# Output of a DFT surrogate for materials that may not exist

According to ML-r²SCAN with HSE06 band edges, B on Ge's site in Ge2MoO7 in I212121 (in the growth that favours it most) (remark: further charges may be stable) has a formation energy (charge 0, Fermi level at VBM) of 1.98 eV.

At the ML-r²SCAN level, tetragonal Au$_{3}$Ru$_{2}$Ag$_{2}$ZrSr$_{2}$ in P$\bar{4}$2m shows an interband part of Im ε(ω) at a photon energy of 0.5 eV of 43.7.

According to ML-r²SCAN shifted to the HSE06 gap, orthorhombic GaMgON in Pca2$_{1}$ has an estimated absorption onset relative to the band gap of 0.023 eV.

At the ML-r²SCAN+rVV10 level, tetragonal SrSiAs$_{2}$ in I$\bar{4}$2d (at 300 kelvin) shows a heat-capacity-weighted anharmonic linewidth (% of frequency) of 3.07.